* amorphous Y52Si44Al4 oxide: ML-r2SCAN+rVV10 (remark: a learned potential made the glass) volumetric mass density 4.01 g/cm3
* a-Ba12Cu37Ta51: ML-r2SCAN (remark: a learned potential made the glass) formation energy 0.25 eV/atom
* interface between Bi(0001) and NaCl(001): ML-r2SCAN+rVV10 with HSE06 band edges electron injection barrier 3.16 eV
* germanium phosphide (GeP) in #225, (1 1 1) surface: ML-r2SCAN E_surf 0.48 J m-2
* NaNb2O4 in #44: ML-r2SCAN plasma frequency 2.31 eV
* Cu2InGaSe4 in #82: ML-r2SCAN high-frequency dielectric constant 10.3
* amorphous Si92La8 oxynitride with 22% N: an ML model of a learned potential volumetric mass density 2.81 g/cm3
* YAu on top of AlGaSb2(001): ML-r2SCAN with HSE06 band edges (remark: this method failed a lab check) electron injection barrier 0.19 eV
* HfTa2C3 (10-10) in #186: ML-r2SCAN energy of oxygen adsorption with the regularized-restored SCAN (r²SCAN) functional -1.82 eV
* Ca2NbO3N in #36, La atom occupying a Ca lattice site: ML-r2SCAN with HSE06 band edges (remark: further charges may be stable) transition level ε(+1/0) measured from the VBM 3.45 eV
* amorphous Bi50Co41Ti9 oxide: ML-r2SCAN (remark: a learned potential made the glass) static relative permittivity 22.5
* La3Pt8Bi (11-20) in #160: ML-r2SCAN work function Φ 3.83 eV
* CrNb3(PO4)6 (2-1-13) in #146: ML-r2SCAN+U+rVV10 E_surf 1.20 J m-2
* InAsP (81.25% P)/GaSb heterojunction, strained to GaSb (001): ML-HSE06 + SOC (remark: this method failed a lab check) electron barrier from InAs0.1875P0.8125 into GaSb 0.52 eV
* a-La0.5Zr0.5O1.27N0.32/1L MoTe2: ML-r2SCAN with hybrid band edges (remark: a learned potential made the glass; this method failed a lab check) conduction band discontinuity (La0.5Zr0.5O1.27N0.32 relative to MoTe2) 2.41 eV
* Mg10TaFeRe2Rh4 in I4mm, (001) surface: ML-r2SCAN E_surf 0.74 J m-2
* Sr2Ag3AuAl4 in P-4m2: ML-r2SCAN ΔHf -0.35 eV/atom
* Zr3Pd4Bi2Sb2 in I-42m: ML-r2SCAN G-modulus 42.8 GPa
* GdClF (21-30) in #186: ML-r2SCAN+rVV10 IP 3.32 eV
* Ag3PuTe4 in #215, neutral vacant Te site, Te-rich chemical potentials: ML-r2SCAN defect formation energy 1.36 eV
* amorphous Ge70Y16W14 oxide: ML-r2SCAN (remark: a learned potential made the glass) static relative permittivity 8.4
* Sr4SiN4 in #2: ML-r2SCAN bulk modulus 79 GPa
* zinc pyrophosphate (Zn2P2O7) in #92, (1 0 1) surface: ML-r2SCAN IP 7.68 eV
* Be6Zn4Ge25N40 in #12: ML-r2SCAN G-modulus 126 GPa